Neural-network predictions for real and hypothetical materials (not simulated directly)

With ML-r2SCAN+U, with HSE06's ε∞, we obtain for Fe3ScAs4O16 (P2/m, #10) a static k value of 12.